LaGa0.75In0.25O3/KTa0.5Nb0.5O3 on PbSn0.75Ti0.25O3(001)
functional: an ML model of a dielectric-dependent hybrid+SOC
remark: this method failed a lab check
valence band step from KTa0.5Nb0.5O3 to LaGa0.75In0.25O3: -0.13 eV

AcH2(111)/Ba2PdF6(111) interface
functional: ML-r2SCAN+rVV10
remark: this method failed a lab check
ideal work of separation (W_sep): 1.96 J/m²

barium ruthenium oxide Ba2RuO6 (space group Imm2)
functional: ML-DFT (r2SCAN)
predicted bandgap: 0.55 eV

RbPaVO4 (space group Imma)
functional: ML-r2SCAN+U
electron effective mass m*: 13.8 m_0

lithium tungsten nitride Li6WN4 (space group P42/nmc)
functional: ML-DFT (r2SCAN)
bulk elastic modulus: 91 GPa

Ba5Cr5O13F (space group Cc)
functional: ML-r2SCAN+U
effective mass (holes): 22.0 m_0

amorphous boron aluminum yttrium oxynitride (B0.45Al0.28Y0.27O0.6N0.6)
functional: ML-DFT (r2SCAN)
remark: a learned potential made the glass
zero-frequency dielectric constant: 11.1

amorphous B0.83Mg0.17O1.42
functional: ML-DFT (r2SCAN)
remark: a learned potential made the glass
zero-frequency dielectric constant: 4.60

Ba2V3CuS8 (space group P4mm), (001) surface
functional: ML-DFT-PBEsol
γ_surf: 0.35 J/m²

Ba3Co6CuSb2Pb4 (space group P4/m), (130) surface plane
functional: ML-r2SCAN+rVV10
workfunction: 3.46 eV

Ca-Au-Pt compound Ca3Au3Pt (space group Pnma)
functional: ML-r2SCAN+rVV10
bulk elastic modulus: 68 GPa

Sc4C2SeS (space group P-6m2), S vacancy migration, path: the easiest
functional: ML-r2SCAN+rVV10 on a learned potential's paths
Em: 2.76 eV